1. Sc2BeC2 in I4/mmm: ML-r2SCAN+rVV10 formation energy per atom -0.52 eV/atom
2. silicon(001)–Cu₂As interface, with Te segregation: ML-r2SCAN interfacial energy 0.52 J m⁻²
3. Mg₂SrAs₂ in P3̄m1, trigonal: ML-r2SCAN electronic dielectric permittivity εel (r2SCAN meta-GGA) 7.46
4. IrCu₃Sc₈Hf₂ in C2/m, monoclinic: ML-r2SCAN (remark: without LO-TO splitting) ω_max(Γ) 262 cm^-1
5. amorphous Fe64Ti29Bi7 oxide: ML-r2SCAN+rVV10 (remark: a learned potential made the glass) formation energy -2.43 eV/atom
6. β-Ga₂O₃(100)–CaAg interface: ML-r2SCAN interfacial energy -3.39 J m⁻²
7. Mg₀.₇₈Ti₀.₁₂Al₀.₁O₀.₁₈₅N₀.₆₅₇ glass: ML-r2SCAN+rVV10 (remark: a learned potential made the glass) density 2.89 g/cm³
8. Fe₅Ga₃O₁₂ in P1, triclinic: ML-HSE06 predicted energy gap 3.15 eV
9. platinum(111) bonded to TaN-terminated ε-Fe2N-type ditantalum nitride (1̄21̄1): ML-r2SCAN+rVV10 (remark: this method failed a lab check) work of separation W_sep 5.07 J m⁻²
10. junction between Zn₀.₃₁₂₅Cd₀.₆₈₇₅Se and indium antimonide (substrate: InP(001)): ML-HSE06 + SOC (remark: this method failed a lab check) valence band offset ΔEv (positive if lower in the second layer) -1.90 eV
11. Tl₁₃Bi₃O₂₄ in P2₁/c, monoclinic: ML-r2SCAN total (electronic + ionic) dielectric constant 33.1
12. Cu₂CsRb₃P₂ in Pm, monoclinic: ML-r2SCAN+rVV10 conduction-band effective mass 0.42 m₀
13. molybdenum(110) bonded to scheelite-type lead tungstate (001): ML-r2SCAN+rVV10 with HSE06 band edges φBn 1.35 eV
14. junction between AlAs₀.₁₂₅P₀.₈₇₅ and Al₀.₂₅Ga₀.₇₅P (substrate: GaAs(001)): ML-HSE06 + SOC (remark: this method failed a lab check) valence band offset ΔEv (positive if lower in the second layer) -0.41 eV
15. CdLiNaSiS₄(211) slab in I4̄, tetragonal: ML-r2SCAN+rVV10 surface formation energy 0.62 J m⁻²
16. ZrSr₃F₁₀(102̄) slab in P1, triclinic: ML-r2SCAN surface formation energy 0.53 J m⁻²
17. SrMg3GeN4 in I41/a, Co on Mg's site, in the growth that favours it most: ML-r2SCAN with HSE06 band edges (remark: further charges may be stable) midgap formation energy 1.34 eV
18. Cd₂HgS₃(100) slab in Imm2, orthorhombic: ML-r2SCAN surface formation energy 0.38 J m⁻²
19. AlCa₃Sb₃ in C2, monoclinic, Sb_Al center: ML-HSE06 (remark: further charges may be stable) (-1/0) CTL above the VBM 0.84 eV
20. CSiTe in R3̄m, rhombohedral, V_Te[0] center, Te-rich: ML-r2SCAN+rVV10 ΔEf 1.94 eV
21. CuAu(101) on Y2Si2O7(111) (thortveitite structure): ML-r2SCAN+rVV10 (remark: this method failed a lab check) work of separation W_sep 0.77 J m⁻²
22. Hg₇Cu₁₆SrGe₈S₃₂ in Cm, monoclinic: ML-r2SCANh formation energy per atom -0.47 eV/atom
23. tetragonal Hf₂Ge(101)/cubic titanium nitride (100): ML-r2SCAN+rVV10 (remark: this method failed a lab check) work of separation W_sep 2.29 J m⁻²
24. glassy Cu₆₉Si₃₁: ML-r2SCAN (remark: a learned potential made the glass) formation energy 0.02 eV/atom
25. PdNiP in P4/nmm, tetragonal: ML-r2SCAN electron-phonon resistivity at 300 K 32.5 uOhm cm
26. WInYO₆(100) slab in P4₂nm, tetragonal, from the bulk band edges: ML-HSE06 IP 8.62 eV
27. In₂MgTe₄(100) slab in P4̄2m, tetragonal: ML-r2SCAN IP 5.76 eV
28. monoclinic Al₂Ge₂O₇(110) covered by spinel magnesium orthogermanate (110): ML-r2SCAN+rVV10 with HSE06 band edges valence band offset ΔEv (positive if lower in the substrate) 0.05 eV
29. 1L-ZrSe₂/molybdenum disilicide (110): ML-r2SCAN+rVV10 rigid work of separation 0.90 J m⁻²
30. Zn₂SrGe₂ in C2/m, monoclinic: ML-r2SCAN electron-phonon resistivity at 300 K 50 uOhm cm
31. 4H-SiC/a-Al₀.₉Mg₀.₁O₁.₄₅ interface: ML-r2SCAN with hybrid band edges (remark: a learned potential made the glass; this method failed a lab check) ΔEc (barrier for electrons) 0.89 eV
32. WSr₃N₄ in Pmn2₁, orthorhombic, Ni_W center: ML-HSE06 (remark: further charges may be stable) (-1/0) CTL above the VBM 1.34 eV